{"compound": "single-layer WSSe (S side down) contacted by In (101)", "method": "ML-r2SCAN+rVV10", "unrelaxed interfacial cleavage energy [J m⁻²]": 0.4}